At the ML-r2SCAN+U level, nickel oxide (131) (Cmcm, No. 63) (from the bulk band edges) shows an IP of 5.38 eV.

At the ML-hybrid DFT (HSE06) level, Mo$_{2}$O$_{11}$P$_{2}$ (10$\bar{3}$) (Pc, No. 7) (from the bulk band edges) shows an IP of 10.00 eV.

At the ML-r2SCAN+U level, nickel sulfate (110) (Cmcm, No. 63) (from the bulk band edges) shows an IP of 9.54 eV.

According to ML-DFT (r2SCAN), InLi$_{2}$Mo$_{4}$O$_{16}$Sc (010) (P2$_{1}$/c, No. 14) (from the bulk band edges) has an IP of 8.39 eV.

At the ML-hybrid DFT (HSE06) level, the (11-20) surface of Cs3Bi2CuS5 (R3m) (from the bulk band edges) shows an IP of 3.98 eV.

According to ML-hybrid DFT (HSE06), ordered Cd$_{0.2}$Zn$_{0.8}$Te$_{0.8}$S$_{0.2}$ (010) (Imm2, No. 44) (from the bulk band edges) has an IP of 5.68 eV.

According to ML-r2SCAN+U, arsenic trioxide (0001) (R$\bar{3}$c, No. 167) (from the bulk band edges) has an IP of 5.72 eV.

According to ML-DFT (r2SCAN), Mg$_{2}$N$_{3}$Pa (001) (C2/m, No. 12) (from the bulk band edges) has an IP of 3.58 eV.